amorphous Ge42As19Se39 by ML-r2SCAN with HSE06's shift (remark: a learned potential made the glass; this method failed a lab check) → estimated Tauc gap energy ET 0.80 eV
amorphous 32.5Ta2O5–58.3ZrO2–9.3BaO (mol%) by ML-r2SCAN+rVV10 (remark: a learned potential made the glass) → ρ 6.74 g/cc